Compound	Functional	Remark	Result
Ba0.5Ca0.5HfO3/BaSnO3 heterojunction on BiAl0.25Sc0.75O3(001)	an ML model of a dielectric-dependent hybrid + SOC	this method failed a lab check	valence-band offset (Ba0.5Ca0.5HfO3 minus BaSnO3) 0.26 eV
KTa0.5Nb0.5O3/SrZr0.25Ti0.75O3 heterojunction on SrSnO3(001)	an ML model of a dielectric-dependent hybrid + SOC	this method failed a lab check	valence-band offset (KTa0.5Nb0.5O3 minus SrZr0.25Ti0.75O3) 0.02 eV
CaHfO3/NaSbO3 on GdScO3(001)	an ML model of a dielectric-dependent hybrid + SOC	this method failed a lab check	valence-band offset (CaHfO3 minus NaSbO3) 0.37 eV
β-Al0.75Ga1.25O3/β-Al1.5Ga0.5O3 on β-AlIn0.25Ga0.75O3(010)	an ML model of a dielectric-dependent hybrid + SOC	this method failed a lab check	valence-band offset (β-Al0.75Ga1.25O3 minus β-Al1.5Ga0.5O3) 0.16 eV
LaYO3/Y0.5Bi0.5ScO3 on Sr0.5Pb0.5ZrO3(001)	an ML model of a dielectric-dependent hybrid + SOC	this method failed a lab check	valence-band offset (LaYO3 minus Y0.5Bi0.5ScO3) -0.74 eV
Sr0.5Pb0.5SnO3/BaSnO3 heterojunction on CaZrO3(001)	an ML model of a dielectric-dependent hybrid + SOC	this method failed a lab check	valence-band offset (Sr0.5Pb0.5SnO3 minus BaSnO3) 1.10 eV
KTaO3/LaGa0.75Sc0.25O3 on NaNbO3(001)	an ML model of a dielectric-dependent hybrid + SOC	this method failed a lab check	valence-band offset (KTaO3 minus LaGa0.75Sc0.25O3) -0.20 eV
YGaO3/CaSnO3 heterojunction on NdGaO3(001)	an ML model of a dielectric-dependent hybrid + SOC	this method failed a lab check	valence-band offset (YGaO3 minus CaSnO3) 0.64 eV
SrSnO3/KTa0.25Sb0.75O3 on BaSnO3(001)	an ML model of a dielectric-dependent hybrid + SOC	this method failed a lab check	valence-band offset (SrSnO3 minus KTa0.25Sb0.75O3) -0.30 eV
β-AlIn0.25Ga0.75O3/β-Al0.5In0.25Ga1.25O3 heterojunction on β-AlGaO3(010)	an ML model of a dielectric-dependent hybrid + SOC	this method failed a lab check	valence-band offset (β-AlIn0.25Ga0.75O3 minus β-Al0.5In0.25Ga1.25O3) -0.19 eV
CaZr0.25Sn0.75O3/Ba0.5Pb0.5TiO3 heterojunction on AgTa0.75Nb0.25O3(001)	an ML model of a dielectric-dependent hybrid + SOC	this method failed a lab check	valence-band offset (CaZr0.25Sn0.75O3 minus Ba0.5Pb0.5TiO3) -1.71 eV
β-AlGaO3/β-Al0.5In0.25Ga1.25O3 on β-AlGaO3(−201)	an ML model of a dielectric-dependent hybrid + SOC	this method failed a lab check	valence-band offset (β-AlGaO3 minus β-Al0.5In0.25Ga1.25O3) -0.43 eV
K0.5Ag0.5TaO3/NaNb0.75Sb0.25O3 heterojunction on KTa0.25Nb0.75O3(001)	an ML model of a dielectric-dependent hybrid + SOC	this method failed a lab check	valence-band offset (K0.5Ag0.5TaO3 minus NaNb0.75Sb0.25O3) 0.24 eV
β-AlGaO3/β-Ga2O3 on β-Al0.75In0.5Ga0.75O3(−201)	an ML model of a dielectric-dependent hybrid + SOC	this method failed a lab check	valence-band offset (β-AlGaO3 minus β-Ga2O3) -0.15 eV
β-Al1.5In0.5O3/β-Al1.25In0.25Ga0.5O3 heterojunction on β-Ga2O3(001)	an ML model of a dielectric-dependent hybrid + SOC	this method failed a lab check	valence-band offset (β-Al1.5In0.5O3 minus β-Al1.25In0.25Ga0.5O3) -0.05 eV
LaScO3/Ba0.5Ca0.5HfO3 on PbZr0.5Sn0.5O3(001)	an ML model of a dielectric-dependent hybrid + SOC	this method failed a lab check	valence-band offset (LaScO3 minus Ba0.5Ca0.5HfO3) 0.53 eV
Sr0.5Pb0.5ZrO3/Ba0.5Sr0.5ZrO3 heterojunction on CaTiO3(001)	an ML model of a dielectric-dependent hybrid + SOC	this method failed a lab check	valence-band offset (Sr0.5Pb0.5ZrO3 minus Ba0.5Sr0.5ZrO3) 1.45 eV
K0.5Na0.5NbO3/SrHf0.25Sn0.75O3 heterojunction on SrSnO3(001)	an ML model of a dielectric-dependent hybrid + SOC	this method failed a lab check	valence-band offset (K0.5Na0.5NbO3 minus SrHf0.25Sn0.75O3) 0.77 eV
BaTiO3/Sr0.5Pb0.5Hf0.75Ti0.25O3 heterojunction on Ba0.5Pb0.5SnO3(001)	an ML model of a dielectric-dependent hybrid + SOC	this method failed a lab check	valence-band offset (BaTiO3 minus Sr0.5Pb0.5Hf0.75Ti0.25O3) -0.45 eV
β-Al0.5In0.25Ga1.25O3/β-Al0.75Ga1.25O3 heterojunction on β-Al1.25In0.5Ga0.25O3(001)	an ML model of a dielectric-dependent hybrid + SOC	this method failed a lab check	valence-band offset (β-Al0.5In0.25Ga1.25O3 minus β-Al0.75Ga1.25O3) 0.10 eV
BiAl0.25Lu0.75O3/SrSnO3 heterojunction on Ba0.5Sr0.5TiO3(001)	an ML model of a dielectric-dependent hybrid + SOC	this method failed a lab check	valence-band offset (BiAl0.25Lu0.75O3 minus SrSnO3) 1.75 eV
β-Al0.75Ga1.25O3/β-Al1.25In0.5Ga0.25O3 on β-Ga2O3(−201)	an ML model of a dielectric-dependent hybrid + SOC	this method failed a lab check	valence-band offset (β-Al0.75Ga1.25O3 minus β-Al1.25In0.5Ga0.25O3) -0.22 eV
β-In0.25Ga1.75O3/β-AlIn0.5Ga0.5O3 heterojunction on β-Al0.25Ga1.75O3(001)	an ML model of a dielectric-dependent hybrid + SOC	this method failed a lab check	valence-band offset (β-In0.25Ga1.75O3 minus β-AlIn0.5Ga0.5O3) -0.04 eV
KTa0.5Nb0.5O3/KTa0.5Sb0.5O3 on Ba0.5Ca0.5TiO3(001)	an ML model of a dielectric-dependent hybrid + SOC	this method failed a lab check	valence-band offset (KTa0.5Nb0.5O3 minus KTa0.5Sb0.5O3) 0.49 eV